# A fitted model's guesses (not calculations)

1. amorphous SiO₂/HfO₂ stack with an oxide layer whose cations are 50% silver and 50% magnesium at a combined areal density of 10.9×10¹⁴ cm⁻²: ML-r2SCAN (remark: a learned potential made the glass; this method failed a lab check; the HfO2 is largely crystalline) Vth shift -0.789 V
2. amorphous SiO2/HfO2 with an oxide layer of 50% Ca and 50% Dy: ML-r2SCAN (remark: a learned potential made the glass; this method failed a lab check; the HfO2 is largely crystalline) Vth shift -0.663 V
3. amorphous SiO₂/HfO₂ with a mixed-oxide dipole layer (50% Lu, 50% Sr): ML-r2SCAN (remark: a learned potential made the glass; this method failed a lab check; the HfO2 is largely crystalline) Vth shift -0.751 V
4. amorphous SiO₂/HfO₂ with a mixed-oxide dipole layer (75% Al, 25% Ta): ML-r2SCAN (remark: a learned potential made the glass; this method failed a lab check; the HfO2 is largely crystalline) Vth shift 0.147 V
5. amorphous SiO2/HfO2 with an oxide layer of 75% Ho and 25% Zr: ML-r2SCAN (remark: a learned potential made the glass; this method failed a lab check; the HfO2 is largely crystalline) Vth shift -0.278 V
6. amorphous SiO₂/HfO₂ with a mixed-oxide dipole layer (75% Pb, 25% Gd): ML-r2SCAN (remark: a learned potential made the glass; this method failed a lab check; the HfO2 is largely crystalline) Vth shift -0.796 V
7. amorphous SiO₂/HfO₂ with a mixed-oxide dipole layer (75% Rb, 25% U): ML-r2SCAN (remark: a learned potential made the glass; this method failed a lab check; the HfO2 is largely crystalline) Vth shift -1.337 V
8. amorphous SiO₂/HfO₂ with a mixed-oxide dipole layer (75% Mo, 25% Zr): ML-r2SCAN (remark: a learned potential made the glass; this method failed a lab check; the HfO2 is largely crystalline) Vth shift -0.212 V
9. amorphous SiO₂/HfO₂ with a mixed-oxide dipole layer (75% Eu, 25% Te): ML-r2SCAN (remark: a learned potential made the glass; this method failed a lab check; the HfO2 is largely crystalline) Vth shift -0.476 V
10. amorphous SiO2/HfO2 with an oxide layer of 50% Ca and 50% P: ML-r2SCAN (remark: a learned potential made the glass; this method failed a lab check; the HfO2 is largely crystalline) Vth shift -0.561 V
11. amorphous SiO₂/HfO₂ with a mixed-oxide dipole layer (50% B, 50% P): ML-r2SCAN (remark: a learned potential made the glass; this method failed a lab check; the HfO2 is largely crystalline) Vth shift -0.355 V
12. amorphous SiO2/HfO2 with an oxide layer of 75% Pm and 25% Sc: ML-r2SCAN (remark: a learned potential made the glass; this method failed a lab check; the HfO2 is largely crystalline) Vth shift -0.469 V